{"formula": "amorphous Si86Al14 oxynitride with 51% N", "xc": "ML-r2SCAN with HSE06's shift", "remark": "a learned potential made the glass; this method failed a lab check", "estimated optical band gap E_g from the Tauc plot [eV]": 5.19}